| formula | space group | functional | cohesive energy with spin-orbit coupling [eV/atom] |
|---|---|---|---|
| Ta9Al2CoBiN8 | Fd-3m | ML-r2SCAN | 6.69 |
| Ti2MnCu | Fm-3m | ML-r2SCAN | 4.18 |
| CsAgPtCl6 | P312 | ML-r²SCAN+rVV10 | 2.99 |
| HfTh10Zr3Ag4Ir6 | Amm2 | ML-r2SCAN | 5.96 |
| CaIn2 | Cmmm | ML-r2SCAN | 2.70 |
| Sc4Te3Bi8 | R-3 | ML-r²SCAN+rVV10 | 3.20 |
| MoCr47C48 | P-62m | ML-r2SCAN | 5.48 |
| BeZnSn | P4/nmm | ML-r2SCAN | 2.53 |
| U3Mn6Cr3Sn3N8 | R-3 | ML-r2SCAN | 4.72 |
| BZnTe4 | P2/m | ML-r²SCAN+rVV10 | 2.79 |
| Sc3PdZn3Si2 | P-62m | ML-r2SCAN | 4.01 |
| TiCr2Cu | P4_2/mmc | ML-r2SCAN | 3.82 |